Calculated results with some random noise added

approximate HSE run on monoclinic HZO (space group Pc), La–La complex (La_Hf–La_Hf), alloy with ordered site occupancy (remark: the host may rearrange around La_Hf–La_Hf(+2); La_Hf–La_Hf can rearrange into a lower defect; the host may rearrange around La_Hf(+1)) finished: binding energy (positive if they attract) (La_Hf(+1) + La_Hf(+1) → La_Hf–La_Hf(+2)) = 0.05 eV
approximate HSE run on zinc-blende GaAs (space group F-43m), In on Ga's site next to Sn on Ga's site finished: binding energy (positive if they attract) (In_Ga(0) + Sn_Ga(+1) → In_Ga–Sn_Ga(+1)) = 0.29 eV
approximate HSE run on C (space group Fd-3m), Be on C's site next to S on C's site finished: binding energy (positive if they attract) (Be_C(-2) + S_C(+2) → Be_C–S_C(0)) = 6.48 eV
approximate HSE run on monoclinic HfO2 (space group P21/c), N on O's site next to Ti on Hf's site finished: binding energy (positive if they attract) (N_O(-1) + Ti_Hf(-2) → N_O–Ti_Hf(-3)) = -0.31 eV
approximate HSE run on InGaZnO4 (space group P2/m), N on O's site next to interstitial F, an ordered alloy (remark: N_O–F_i(+1) can rearrange into a lower defect; the host may rearrange around N_O–F_i(+1); N_O–F_i can rearrange into a lower defect; the host may rearrange around N_O(+2); F_i can rearrange into a lower defect) finished: binding energy (positive if they attract) (N_O(+2) + F_i(-1) → N_O–F_i(+1)) = 2.09 eV
approximate HSE run on zinc blende SiGe, vacancy–Sb complex (V_Si–Sb_Si), alloy with ordered site occupancy (remark: Sb_Si–v_Si(-2) can rearrange into a lower defect; Sb_Si–v_Si can rearrange into a lower defect) finished: binding energy (positive if they attract) (Sb_Si(+1) + v_Si(-3) → Sb_Si–v_Si(-2)) = 1.08 eV
approximate HSE run on 2H-tungsten diselenide, tungsten–selenium divacancy (V_W–V_Se) finished: binding energy (positive if they attract) (Fermi level at the valence band's top) = 2.38 eV
approximate HSE run on quartz-type germania, Si–N complex (Si_Ge–N_O) (remark: the host may rearrange around N_O–Si_Ge(+2); the host may rearrange around N_O(+2)) finished: binding energy (positive if they attract) (N_O(+2) + Si_Ge(0) → N_O–Si_Ge(+2)) = -0.29 eV
approximate HSE run on tetragonal hafnium silicate (space group I4_1/amd), H–P complex (H_i–P_Si) finished: binding energy (positive if they attract) (between neutral defects) = 4.08 eV
approximate HSE run on alpha-aluminum oxide (space group R-3c), Si–C complex (Si_Al–C_Al) finished: binding energy (positive if they attract) (C_Al(-1) + Si_Al(+1) → C_Al–Si_Al(0)) = 1.4 eV
approximate HSE run on beta-silicon nitride, P–P complex (P_Si–P_Si) finished: binding energy (positive if they attract) (P_Si(-1) + P_Si(-1) → P_Si–P_Si(-2)) = 0.52 eV
approximate HSE run on 4H-silicon carbide, interstitial C next to a vanadium dopant on a Si site finished: binding energy (positive if they attract) (Fermi level at the conduction band's bottom) = 1.75 eV
approximate HSE run on h-BN (space group P63/mmc), Be on B's site next to a vacancy of B (remark: Be_B–v_B(0) can rearrange into a lower defect; Be_B–v_B(0) has rearranged away from the named sites; Be_B–v_B can rearrange into a lower defect; v_B can rearrange into a lower defect) finished: binding energy (positive if they attract) (Be_B(0) + v_B(0) → Be_B–v_B(0)) = 2.45 eV
approximate HSE run on α-quartz silica, P–Hf complex (P_Si–Hf_Si) (remark: Hf_Si–P_Si(-1) has rearranged away from the named sites; the host may rearrange around Hf_Si–P_Si(-1)) finished: binding energy (positive if they attract) (Fermi level at the conduction band's bottom) = 1.39 eV
approximate HSE run on baddeleyite (zirconium dioxide), N–Ca complex (N_O–Ca_Zr) finished: binding energy (positive if they attract) (Ca_Zr(-2) + N_O(-1) → Ca_Zr–N_O(-3)) = -0.82 eV
approximate HSE run on diamond cubic Si (space group Fd-3m), As on Si's site next to interstitial Si finished: binding energy (positive if they attract) (As_Si(+1) + Si_i(0) → As_Si–Si_i(+1)) = 0.01 eV
approximate HSE run on hexagonal gallium nitride, Mg–C complex (Mg_Ga–C_N) finished: binding energy (positive if they attract) (C_N(0) + Mg_Ga(-1) → C_N–Mg_Ga(-1)) = 0.22 eV
approximate HSE run on monoclinic gallium(III) oxide, H–Ge complex (H_i–Ge_Ga) finished: binding energy (positive if they attract) (between neutral defects) = 0.62 eV
approximate HSE run on wurtzite AlN (space group P63mc), Ca on Al's site next to Ga on Al's site finished: binding energy (positive if they attract) (Fermi level at the conduction band's bottom) = 0.16 eV
approximate HSE run on 2H-molybdenum disulphide, Cl–C complex (Cl_S–C_S) finished: binding energy (positive if they attract) (C_S(0) + Cl_S(+1) → C_S–Cl_S(+1)) = 0.15 eV
approximate HSE run on cubic scandia, N–Mg complex (N_O–Mg_Sc) finished: binding energy (positive if they attract) (between neutral defects) = 1.25 eV
approximate HSE run on 2H-tungsten disulfide (space group P6_3/mmc), Ta–Cl complex (Ta_W–Cl_S) finished: binding energy (positive if they attract) (Fermi level at the valence band's top) = 0.61 eV
approximate HSE run on bixbyite In2O3 (space group Ia-3), Hf on In's site next to Ti on In's site finished: binding energy (positive if they attract) (Fermi level at mid-gap) = -0.54 eV
approximate HSE run on zinc blende indium phosphide (space group F-43m), vacancy–Cd complex (V_P–Cd_In) finished: binding energy (positive if they attract) (between neutral defects) = 1.88 eV
approximate HSE run on zinc-blende AlAs (space group F-43m), vacancy of Al next to interstitial H (remark: v_Al–H_i can rearrange into a lower defect; v_Al can rearrange into a lower defect) finished: binding energy (positive if they attract) (between neutral defects) = 2.58 eV
approximate HSE run on tetragonal tin monoxide, tin divacancy (V_Sn–V_Sn) (remark: the host may rearrange around v_Sn–v_Sn(-2)) finished: binding energy (positive if they attract) (between neutral defects) = 0.07 eV
approximate HSE run on cubic calcium fluoride, O–Na complex (O_F–Na_Ca) finished: binding energy (positive if they attract) (Na_Ca(-1) + O_F(-1) → Na_Ca–O_F(-2)) = -1.64 eV
approximate HSE run on zinc blende ZnS, Al–Al complex (Al_Zn–Al_Zn) finished: binding energy (positive if they attract) (Al_Zn(+1) + Al_Zn(+1) → Al_Zn–Al_Zn(+2)) = -0.24 eV
approximate HSE run on wurtzite ZnO (space group P63mc), F on O's site next to Na on Zn's site (remark: a level of Na_Zn may be missing) finished: binding energy (positive if they attract) (F_O(+1) + Na_Zn(-1) → F_O–Na_Zn(0)) = 1.08 eV
approximate HSE run on hexagonal lanthana (space group P-3m1), O–Ge complex (O_i–Ge_La) finished: binding energy (positive if they attract) (Ge_La(+1) + O_i(0) → Ge_La–O_i(+1)) = -0.1 eV
approximate HSE run on CuAu-type InGaAs2, indium–arsenic divacancy (V_In–V_As), alloy with ordered site occupancy (remark: v_In can rearrange into a lower defect) finished: binding energy (positive if they attract) (v_As(+1) + v_In(-1) → v_As–v_In(0)) = 2.07 eV